ML estimates for real and hypothetical materials (not first-principles results)

Q: What does ML-r2SCAN+rVV10 shifted to the HSE06 gap give for KNaTlSb (R3m, #160)?
A: The ordinary refractive index at 589 nm is 4.6.

Q: What does ML-r2SCAN shifted to the HSE06 gap give for SbMgIrO₆ (P-31c, #163)?
A: The ordinary refractive index at 589 nm is 1.7.

Task: estimate the ML-r2SCAN shifted to the HSE06 gap result for GeOS (P-4, #81).
Answer: ordinary refractive index at 589 nm 2.1

Task: estimate the ML-r2SCAN shifted to the HSE06 gap result for Sr₆CdSn(BO₃)₆ (R-3, #148).
Answer: ordinary refractive index at 589 nm 1.7